# Estimates from a network trained on simulations for real and hypothetical materials (not first-principles results)

We ran ML-HSE06 with spin–orbit coupling on Zn0.5Cd0.5Se/In0.75Al0.25P on InP(001) (remark: this method failed a lab check) and found that its electron barrier from the first layer into the second is 0.39 eV.
When the In0.5Ga0.5As0.9375Sb0.0625/AlGaSb (Al content 37.5%) interface, coherently strained to (001)-oriented InP is calculated with ML-HSE06 with spin–orbit coupling (remark: this method failed a lab check), the electron barrier from the first layer into the second is 0.90 eV.
When GaAs0.875P0.125/In0.0625Al0.9375As on GaAs(001) is calculated with ML-HSE06 with spin–orbit coupling (remark: this method failed a lab check), the electron barrier from the first layer into the second is 0.05 eV.
When the Al0.8125Ga0.1875P0.8125Sb0.1875/AlP interface, coherently strained to (001)-oriented GaAs is calculated with ML-HSE06 with spin–orbit coupling (remark: this method failed a lab check), the electron barrier from the first layer into the second is -0.23 eV.
We ran ML-HSE06 with spin–orbit coupling on In0.875Ga0.125As0.8125P0.1875/Hg0.3125Cd0.6875Se on InAs(001) (remark: this method failed a lab check) and found that its electron barrier from the first layer into the second is -0.12 eV.
When the Ge/In0.3125Ga0.6875As0.3125P0.6875 interface, coherently strained to (001)-oriented Si is calculated with ML-HSE06 with spin–orbit coupling (remark: this method failed a lab check), the electron barrier from the first layer into the second is 0.01 eV.
When the In0.1875Al0.8125As0.6875P0.3125/GaAsP (P content 37.5%) interface, coherently strained to (001)-oriented ZnSe is calculated with ML-HSE06 with spin–orbit coupling (remark: this method failed a lab check), the electron barrier from the first layer into the second is 0.12 eV.
When the InGaAs (In content 62.5%)/InGaSb (In content 12.5%) interface, coherently strained to (110)-oriented InP is calculated with ML-HSE06 with spin–orbit coupling (remark: this method failed a lab check), the electron barrier from the first layer into the second is 0.67 eV.
We ran ML-HSE06 with spin–orbit coupling on the In0.1875Al0.125Ga0.6875As/In0.1875Al0.8125As0.625P0.375 interface, coherently strained to (001)-oriented GaAs (remark: this method failed a lab check) and found that its electron barrier from the first layer into the second is 0.16 eV.
When the In0.5Ga0.5As0.9375Sb0.0625/AlAsSb (Sb content 56.25%) interface, coherently strained to (110)-oriented InAs0.625P0.375 is calculated with ML-HSE06 with spin–orbit coupling (remark: this method failed a lab check), the electron barrier from the first layer into the second is 1.17 eV.
We ran ML-HSE06 with spin–orbit coupling on the InP/Al0.5Ga0.5As0.25Sb0.75 interface, coherently strained to (001)-oriented InP (remark: this method failed a lab check) and found that its electron barrier from the first layer into the second is 0.70 eV.
When GaSb/AlAs0.1875P0.8125 on GaP(110) is calculated with ML-HSE06 with spin–orbit coupling (remark: this method failed a lab check), the electron barrier from the first layer into the second is 0.15 eV.
When Al0.0625Ga0.9375As0.5P0.375Sb0.125/AlAs on GaAs(001) is calculated with ML-HSE06 with spin–orbit coupling (remark: this method failed a lab check), the electron barrier from the first layer into the second is -0.14 eV.
We ran ML-HSE06 with spin–orbit coupling on the In0.3125Al0.5625Ga0.125As/In0.125Al0.875As0.6875Sb0.3125 interface, coherently strained to (001)-oriented AlAs0.4375P0.5625 (remark: this method failed a lab check) and found that its electron barrier from the first layer into the second is -0.26 eV.
We ran ML-HSE06 with spin–orbit coupling on Zn0.25Mg0.75S0.4375Te0.5625/In0.25Al0.75P on GaAs(001) (remark: this method failed a lab check) and found that its electron barrier from the first layer into the second is -0.43 eV.
When the In0.25Ga0.75As0.8125Sb0.1875/Hg0.3125Mg0.6875S0.875Te0.125 interface, coherently strained to (001)-oriented InP is calculated with ML-HSE06 with spin–orbit coupling (remark: this method failed a lab check), the electron barrier from the first layer into the second is 0.19 eV.